Machine-learning estimates, not calculations

When the Ac(111)/Cr₃C(010) interface is calculated with ML-estimated r²SCAN+rVV10, the ideal work of separation is 3.22 J/m². We ran ML-estimated r²SCAN+rVV10 on P-6m2 WC(10-10) on Pnma SrSnO3(010) (remark: this method failed a lab check: work of separation) and found that its ideal work of separation is 2.01 J/m².